Machine-learning estimates, not calculations

Compound	Method	Remark	Result
Ir (001) on rhombohedral trifluoride-structured AlF3 (11−20)	surrogate r2SCAN+rVV10	this method failed a lab check: a work of adhesion's change between two substrates	ideal work of separation (W_sep) 0.32 J m⁻²
cubic InAs (100) covered by Heusler Co2MnSn (100)	surrogate r2SCAN+rVV10	this method failed a lab check: work of separation	separation work 2.9 J m⁻²
cubic SrSe (100) covered by rock-salt LiF (100)	surrogate r2SCAN+rVV10	-	separation work 0.33 J m⁻²
tetragonal Ca2ZnN2 (001) covered by cubic Mo3Si (100)	surrogate r2SCAN+rVV10	this method failed a lab check: work of separation	separation work 2.47 J m⁻²
Ca (111) on rutile-structured RuO2 (101)	surrogate r2SCAN+rVV10	this method has passed no lab check, and failed one on pairs that react	ideal work of separation (W_sep) 3.43 J m⁻²
hexagonal LaSeF (0001) covered by cubic CdSe (111)A	surrogate r2SCAN+rVV10	-	separation work 1.01 J m⁻²
orthorhombic GeS (100) covered by monoclinic HgCdO2 (100)	surrogate r2SCAN+rVV10	-	separation work 0.65 J m⁻²
Pnma NiGe(001) on Fm-3m HoS(100)	surrogate r2SCAN+rVV10	-	separation work 1.57 J m⁻²
Y (0001) on SiC (11−20) (4H type)	surrogate r2SCAN+rVV10	this method failed its lab check	ideal work of separation (W_sep) 3.34 J m⁻²
Pm-3m K3OI(100) on P-42m AgIn5Se8(001)	surrogate r2SCAN+rVV10	-	separation work 0.82 J m⁻²
ilmenite-type CaSnO3 (0001) covered by hexagonal Na3Sb (10-10)	surrogate r2SCAN+rVV10	-	separation work 1.01 J m⁻²
orthorhombic Sr2PdO3 (101) covered by fluorite CaF2 (111)	surrogate r2SCAN+rVV10	-	separation work 0.79 J m⁻²